Surrogate-model predictions

1. m-hafnium oxide, W replacing Hf neighboring C replacing O: ML-HSE (remark: shallow levels aren't counted) transition level above valence band (-2/-3) 5.64 eV
2. zinc-blende CdTe [F-43m], vacancy of Te next to interstitial Mn: surrogate HSE (remark: shallow levels aren't counted) transition level above valence band (+1/0) 1.3 eV
3. cubic gallium phosphide, P vacancy neighboring Sc replacing Ga: estimated HSE (remark: shallow levels aren't counted) transition level above valence band (0/-1) 1.07 eV
4. zinc-blende silicon carbide, interstitial vanadium atom neighboring Y replacing C: surrogate HSE (remark: shallow levels aren't counted) transition level above valence band (+3/+2) 0.28 eV
5. α-alumina, O self-interstitial neighboring Zn replacing Al: ML-estimated HSE (remark: shallow levels aren't counted) transition level above valence band (+2/+1) 0.16 eV
6. 2H-tungsten disulfide, S self-interstitial neighboring Ge replacing W: ML-estimated HSE (remark: shallow levels aren't counted) transition level above valence band (0/-1) 0.3 eV
7. ZB gallium arsenide, Ti replacing Ga neighboring I replacing As: ML-HSE (remark: shallow levels aren't counted) transition level above valence band (+2/+1) 1.12 eV
8. bromellite (beryllium oxide), O vacancy neighboring Y replacing Be: ML-HSE (remark: shallow levels aren't counted) transition level above valence band (+3/+2) 2.99 eV
9. B4 zinc oxide, interstitial Li atom neighboring a Zn vacancy: ML-predicted HSE (remark: shallow levels aren't counted) transition level above valence band (+1/0) 0.08 eV
10. h-BN [P63/mmc], Al on B's site next to La on B's site: ML-estimated HSE (remark: shallow levels aren't counted) transition level above valence band (0/-1) 4.78 eV
11. rutile (titanium dioxide), O vacancy neighboring S replacing O: surrogate HSE (remark: shallow levels aren't counted) transition level above valence band (+6/+4) 1.19 eV
12. germanium-I, interstitial Cr atom neighboring C on a lattice site: ML-estimated HSE (remark: shallow levels aren't counted) transition level above valence band (+1/0) 0.49 eV
13. rhombohedral lanthanum aluminate [#167], Zn replacing La neighboring Lu replacing La: ML-HSE (remark: shallow levels aren't counted) transition level above valence band (-1/-3) 5.07 eV
14. tetragonal strontium titanate [#140], interstitial vanadium atom neighboring W replacing Sr: ML-HSE (remark: shallow levels aren't counted) transition level above valence band (+6/+5) 1.73 eV
15. cubic scandium oxide [#206], Hf replacing Sc neighboring Ge replacing Sc: estimated HSE (remark: shallow levels aren't counted) transition level above valence band (0/-2) 5.14 eV
16. fluorite calcium fluoride, Sn replacing Ca neighboring Ga replacing Ca: ML-estimated HSE (remark: shallow levels aren't counted) transition level above valence band (+1/-1) 7.05 eV
17. HZO [#7], Sr replacing Hf neighboring Sb replacing Hf, ordered mixed crystal: surrogate HSE (remark: shallow levels aren't counted) transition level above valence band (+2/+1) 0.53 eV
18. monoclinic zirconia [#14], S replacing O neighboring Ga replacing Zr: estimated HSE (remark: shallow levels aren't counted) transition level above valence band (+7/+5) 0.39 eV
19. α-quartz silica, interstitial Na atom neighboring Li replacing Si: ML-HSE (remark: shallow levels aren't counted) transition level above valence band (+2/+1) 0.22 eV
20. cubic boron arsenide, interstitial H atom neighboring Ba replacing B: surrogate HSE (remark: shallow levels aren't counted) transition level above valence band (0/-1) 1.63 eV
21. C [Fd-3m], B on C's site next to Te on C's site: estimated HSE (remark: shallow levels aren't counted) transition level above valence band (0/-1) 4.54 eV
22. rock-salt magnesium oxide, Fe replacing Mg neighboring F replacing O: ML-HSE (remark: shallow levels aren't counted) transition level above valence band (+2/+1) 2.72 eV
23. wurtzite AlN [P63mc], vacancy of Al next to interstitial N: ML-HSE (remark: shallow levels aren't counted) transition level above valence band (0/-1) 2.89 eV
24. hexagonal La2O3 [P-3m1], B on La's site next to Na on La's site: surrogate HSE (remark: shallow levels aren't counted) transition level above valence band (0/-2) 1.35 eV
25. zinc-blende SiGe [F-43m], La on Si's site next to interstitial N, an ordered alloy: surrogate HSE (remark: shallow levels aren't counted) transition level above valence band (0/-1) 0.77 eV
26. β-silicon nitride, interstitial Na atom neighboring C replacing Si: ML-predicted HSE (remark: shallow levels aren't counted) transition level above valence band (-1/-3) 4.81 eV
27. rutile tin dioxide, O self-interstitial neighboring Mg replacing Sn: ML-predicted HSE (remark: shallow levels aren't counted) transition level above valence band (+2/+1) 0.38 eV
28. diamond cubic Si [Fd-3m], vacancy of Si next to interstitial Fe: ML-estimated HSE (remark: shallow levels aren't counted) transition level above valence band (+1/0) 0.12 eV
29. cubic yttrium oxide, interstitial Li atom neighboring C replacing O: estimated HSE (remark: shallow levels aren't counted) transition level above valence band (+7/+5) 1.93 eV
30. zinc-blende InP [F-43m], Ga on P's site next to Si on In's site: surrogate HSE (remark: shallow levels aren't counted) transition level above valence band (+2/+1) 0.16 eV
31. cubic indium oxide, interstitial Cl atom neighboring Ca replacing In: ML-predicted HSE (remark: shallow levels aren't counted) transition level above valence band (+1/0) 0.41 eV